At the ML-r2SCANh, of the electrons alone, at long wavelengths level, CuLi₅S₃ (space group C2/c) shows an index of refraction (n) of 2.07.
According to ML-HSE06, V₂Ni₂H₂WO₇ (space group P1) has an index of refraction (n) of 2.24.
According to ML-r2SCANh, of the electrons alone, at long wavelengths, TiCu₂Na₂Se₄ (space group P4₂/mcm) has an index of refraction (n) of 2.35.
At the ML-r2SCAN and HSE06 level, PdSe₂O₇ (space group P2₁/c) shows an index of refraction (n) of 1.88.
According to ML-HSE06, V₈Lu₇GdO₃₂ (space group I4₁/amd) has an index of refraction (n) of 1.99.
At the ML-HSE06 level, VBF₅ (space group C2/c) shows an index of refraction (n) of 1.373.
At the ML-r2SCAN and r2SCAN+rVV10 level, Ba₂NCl (space group R3̄m) shows an index of refraction (n) of 2.19.
At the ML-HSE06 level, NaCrPH8NF6 (space group P1) shows an index of refraction (n) of 1.464.
At the ML-HSE06 level, CoTl₂Y₇H₇F₂₀ (space group C2/c) shows an index of refraction (n) of 1.648.
At the ML-HSE06 level, MgNaLiSi₄O₁₀ (space group P1̄) shows an index of refraction (n) of 1.531.
At the ML-r²SCAN level, K2ZnAu4S4 (space group Ibam) shows an index of refraction (n) of 2.32.
At the ML-HSE06 level, Zr₂CaO₅ (space group C2/c) shows an index of refraction (n) of 1.96.